CsK₂Sb₁₀As₃Pd₄ (P1̄)
functional: ML-HSE06
estimated band gap: 0.74 eV

Cs₂TaNbO₄ (Pmma)
functional: ML-HSE06
estimated band gap: 1.51 eV

NaNdSe2 (Pnnm)
functional: ML-HSE06
remark: 4f levels left out
estimated band gap: 2.43 eV

CuAlTeSe (I2₁2₁2₁)
functional: ML-HSE06
estimated band gap: 1.93 eV